# Properties predicted by machine learning

Task: estimate the ML-HSE06 hybrid DFT result for a sulfur antisite on the gallium site (S_Ga) in digallium trisulfide (I4_1/amd, no. 141) (remark: further charges may be stable).
Answer: (+1/0) donor level above the valence band 0.89 eV